Approximate values from a learned model for known or invented materials (not simulated directly):

- SrYGa3O7 in Cmm2, no. 35: ML-r2SCAN stiffness matrix element C13 73 GPa
- Mg5PdGa4 in P4/mmm: ML-r2SCAN stiffness matrix element C13 57 GPa